Surrogate-model predictions

formula; method; remark; result
In(110)/ZnTe(110) junction; ML-r2SCAN+rVV10; this method failed a lab check: work of separation; separation work 0.48 J/m^2
Pm-3m Ti3AlN(100) on Pm-3m SrZrO3(100); ML-r2SCAN+rVV10; this method failed a lab check: work of separation; separation work 2.7 J/m^2
Mo5Si3(110)/YOF(0001) junction; ML-r2SCAN+rVV10; this method failed a lab check: work of separation; separation work 0.73 J/m^2
YGe3(010)/AlInAs2(112) [zincblende (110)] junction; ML-r2SCAN+rVV10; this method failed a lab check: work of separation; separation work 1.47 J/m^2
P6/mmm VB2(10-11) on P4/mmm CoPt(101); ML-r2SCAN+rVV10; -; separation work 3.59 J/m^2
FeRh(111)/Nb3Sn(111) junction; ML-r2SCAN+rVV10; -; separation work 4.32 J/m^2
MnIr(110)/ScB12(100) junction; ML-r2SCAN+rVV10; -; separation work 4.69 J/m^2
Al-terminated Ti2AlN(0001) (211 MAX type) with a V(110) overlayer; ML-r2SCAN+rVV10; this method has passed no lab check, and failed one on pairs that react; ideal work of separation (W_sep) 4 J/m^2
Pt5Se4(001)/RuO2(110) junction; ML-r2SCAN+rVV10; -; separation work 0.96 J/m^2
Pm-3m FeNi3(111) on P-6m2 WN(0001); ML-r2SCAN+rVV10; -; separation work 5.54 J/m^2
MnPd(001)/Ti3InN(110) junction; ML-r2SCAN+rVV10; -; separation work 3.86 J/m^2
I4/mcm Zr2Si(101) on R-3m As(0001); ML-r2SCAN+rVV10; -; separation work 2.35 J/m^2
Zn2SnO4(001) [spinel (100)]/PbS(100) junction; ML-r2SCAN+rVV10; -; separation work 1.2 J/m^2
ThIr5(11-21)/bcc W(111) junction; ML-r2SCAN+rVV10; -; separation work 5.18 J/m^2
PbSe(100)/ZnSe2(110) junction; ML-r2SCAN+rVV10; -; separation work 0.44 J/m^2
PtSn2(110)/V8N(110) junction; ML-r2SCAN+rVV10; -; separation work 3.16 J/m^2